None of the values below was calculated or measured; each is a machine-learned estimate of what the named method would yield. Some random noise has been added.

Applied to the Ir(001)/Nb₂C(011̄1) (anti-CdI2 type) boundary decorated with Cr at a coverage of 0.17 ML (remark: not checked against measurements), estimated r2SCAN gives the impurity-modified work of separation as about 4.44 J/m^2.
Estimated r2SCAN+rVV10 work of separation (relaxed separated slabs minus the joined interface, per unit area, with the impurity on its preferred side) for Cu(001) in contact with B-terminated TaB₂(0001) (aluminium diboride type) across an interface containing S at an areal density of 7.6 nm^-2 (remark: this method has passed no lab check, and failed one on pairs that react): about 0.43 J/m^2.
The estimated r2SCAN functional places the work of separation after relaxation for the TiN(001)/AlF₃(011̄2) (rhombohedral trifluoride type) boundary decorated with 2.1e14 Ti atoms per square centimetre (remark: not checked against measurements) at 0.8 J/m^2.
Evaluating the binding energy (positive if they attract) (between neutral defects) for the iron–vacancy complex (Fe_Al–V_N) in 2H-AlN with estimated HSE06 gives 1.7 eV.
Q: What is the estimated r2SCAN solute segregation energy (energy with the dopant at its preferred interface site less that with it in the semiconductor) for a single Na interstitial at the SiGe₃(001) face beneath a layer of a-Y₀.₉Hf₀.₁O₁.₅₅ (remark: an idealized interface; a learned potential made the glass)? A: about -3.4 eV.
